Estimates for ideal, clean interfaces

At the ML-predicted r2SCAN+rVV10 level, V₂C(110) [Pbcn]/V(100) [Im-3m] shows a work of separation of 4.86 J/m².

According to ML-predicted r2SCAN+rVV10, Si₃Ge(112) [P-4m2] [diamond structure (110)]/ErNiSb(110) [F-43m] has a work of separation of 2.19 J/m².

At the ML-predicted r2SCAN+rVV10 level, Co₂MnSi(111) [Fm-3m]/ZrSiS(001) [P4/nmm] shows a work of separation of 1.91 J/m².

At the ML-predicted r2SCAN+rVV10 level, CaCd₂P₂(0001) [P-3m1]/Sb₂TeSe₂(0001) [R3m] shows a work of separation of 0.56 J/m².

According to ML-predicted r2SCAN+rVV10, P21/m MoTe2(001) on P21/m TaSe3(001) has a work of separation of 0.3 J/m².

At the ML-predicted r2SCAN+rVV10 level, the Ta₂O₅(111)/Ag(001) interface (remark: this method failed a lab check: a work of adhesion's change between two substrates) shows a work of separation of 0.61 J/m².

At the ML-predicted r2SCAN+rVV10 level, Si(111) [Fd-3m]/Na₂Te(111) [Fm-3m] shows a work of separation of 0.64 J/m².

According to ML-predicted r2SCAN+rVV10, SrPd₅(10-10) [P6/mmm]/ScVO₄(110) [I4₁/amd] (remark: this method failed a lab check: work of separation) has a work of separation of 1.09 J/m².

At the ML-predicted r2SCAN+rVV10 level, the Si-terminated Mo₅Si₃(110)/Al₃Sc(111) interface (remark: this method has passed no lab check, and failed one on pairs that react) shows a work of separation of 2.42 J/m².

At the ML-predicted r2SCAN+rVV10 level, the bixbyite-structured In₂O₃(110)/K(110) interface (remark: this method failed a lab check: a work of adhesion's change between two substrates) shows a work of separation of 1.26 J/m².

According to ML-predicted r2SCAN+rVV10, B₁₃C₂(01-12) [R-3m]/VIr₃(100) [Pm-3m] has a work of separation of 5.92 J/m².

At the ML-predicted r2SCAN+rVV10 level, Cmcm VB(010) on I4/mcm Mo5Si3(100) shows a work of separation of 4.8 J/m².

At the ML-predicted r2SCAN+rVV10 level, GaP(110) [F-43m]/RuAs₂(010) [Pnnm] shows a work of separation of 1.74 J/m².

According to ML-predicted r2SCAN+rVV10, Sc₃InN(100) [Pm-3m]/Ag₂SiO₃(001) [P2₁2₁2₁] (remark: this method failed a lab check: work of separation) has a work of separation of 2.98 J/m².

According to ML-predicted r2SCAN+rVV10, HfSi₂(010) [Cmcm]/PdAs₂(100) [Pa-3] has a work of separation of 2.59 J/m².

According to ML-predicted r2SCAN+rVV10, Ta₂N(0001) [P-31m]/BaO(100) [Fm-3m] (remark: this method failed a lab check: work of separation) has a work of separation of 1.61 J/m².

According to ML-predicted r2SCAN+rVV10, V₃B₄(001) [Immm]/Hf₃Te₂(001) [I4/mmm] has a work of separation of 1.73 J/m².

According to ML-predicted r2SCAN+rVV10, the Sr-terminated SrMoO₃(001)/La(111) interface (remark: this method has passed no lab check, and failed one on pairs that react) has a work of separation of 1.46 J/m².

According to ML-predicted r2SCAN+rVV10, the HfSi(210)/La(111) interface (remark: this method has passed no lab check, and failed one on pairs that react) has a work of separation of 2.39 J/m².

At the ML-predicted r2SCAN+rVV10 level, Be(0001) [P6₃/mmc]/MgCu₂(111) [Fd-3m] shows a work of separation of 3.28 J/m².

According to ML-predicted r2SCAN+rVV10, LaTaO₄(100) [P2₁/c]/TlF(100) [Pbcm] has a work of separation of 0.41 J/m².

According to ML-predicted r2SCAN+rVV10, ThIr₅(10-10) [P6/mmm]/Pd₃Te₂(010) [Cmcm] has a work of separation of 2.8 J/m².

At the ML-predicted r2SCAN+rVV10 level, Pt(110) [Fm-3m]/MoS₂(0001) [R3m] (remark: this method failed a lab check: work of separation) shows a work of separation of 1.75 J/m².

According to ML-predicted r2SCAN+rVV10, Sn(110) [I4₁/amd]/Rb₂PtS₂(001) [Immm] (remark: this method failed a lab check: work of separation) has a work of separation of 0.39 J/m².